These notes report only estimates from a machine-learned model of what the named methods would give, not calculations or measurements. Some random noise has been added.

Note on Se on Si's site next to interstitial Mn in diamond cubic Si (Fd-3m): binding energy (positive if they attract) (between neutral defects) with estimated HSE06 is about 0.65 eV.
In the case of the B-Zr pair (B_Zr–Zr_i) in monoclinic zirconium dioxide (P21/c, #14), the pairing energy for neutral defects (isolated defects minus complex) from estimated HSE06 is 7.0 eV.
The estimated r²SCAN result for the relaxed film-substrate work of separation of TiAl (101) bonded to TaN-terminated Ta2N (11-21) with 10.8 oxygen atoms per square nanometre in between (remark: not checked against measurements) is 1.8 J m-2.
If estimated r²SCAN is used for the CoAl (110)/Mo-terminated Mo3Si (001) boundary decorated with an amount of oxygen equivalent to 0.75 ML (remark: not checked against measurements), the resulting relaxed work of separation (cost per unit area of detaching the film, with the impurity on the more favourable face) is 1.57 J m-2.
The entry for a pair made of N-site Cl and a native N interstitial in h-boron nitride records the estimated HSE06 binding energy (positive if they attract) (between neutral defects) as about 8.4 eV.
For Pt (111) on PtCoO2 (01-12) with carbon impurities at 1.2e15 cm⁻² where the two meet (remark: this method has passed no lab check, and failed one on pairs that react), the estimated r²SCAN+rVV10 work of separation after relaxation is 1.9 J m-2.
The table lists the estimated r²SCAN+rVV10 relaxed work of adhesion for an overlayer of Cu (111) on ZnTiO3 (0001) with 1.1e15 oxygen atoms per square centimetre at the buried interface (remark: this method failed a lab check: a work of adhesion's change between two substrates) as about 0.8 J m-2.
[estimated HSE06] The binding energy (positive if they attract) (between neutral defects) for the N_O–Au_i pair in θ-Al2O3 is about 2.2 eV.
At the estimated r²SCAN level, the best-site segregation energy (interface minus semiconductor interior) for the nitrogen-on-Si substitution placed at the a-Y0.8Al0.2O1.5-on-Si (100) interface (remark: an idealized interface; a learned potential made the glass) is about -2.0 eV.
The entry for interstitial Cl next to interstitial Na in diamond-cubic Ge (Fd-3m) records the estimated HSE06 binding energy (> 0 is attractive) for neutral defects as 1.2 eV.
Going by estimated r²SCAN, the segregation energy per atom (most stable interface position minus a position inside the semiconductor) for Hf3Ge2 on Ge (110) with the carbon-on-Ge substitution at the interface (remark: an idealized interface) should be about -1.7 eV.
Checked the estimated r²SCAN interfacial work of separation for an overlayer of Os (0001) on Nb2O5 (111) with 4.0e14 atoms/cm² of manganese at the buried interface (remark: not checked against measurements) and got 1.7 J m-2.
Based on estimated HSE06, the binding energy (positive if they attract) (between neutral defects) for the Au-H pair (Au_i–H_O) in Cu2O (copper oxide) (Pn-3m) is estimated at about 1.91 eV.
What does estimated r²SCAN give for the best-site segregation energy (interface minus semiconductor interior) of palladium at an interstitial site at the junction of Ni3Sb (relaxed from COD 1537947) and Si (100) (remark: an idealized interface)? -1.3 eV.
The estimated r²SCAN result for the segregation energy (best interface site versus semiconductor bulk, negative values favour pile-up) of an interstitial nitrogen atom at the Si (111) face beneath a layer of LaGe (remark: an idealized interface) is about -2.30 eV.
The estimated HSE06 result for the E_bind (energy released on pairing) for neutral defects of the Cu-S pair (Cu_Ge–S_Ge) in diamond-cubic Ge is 2.11 eV.
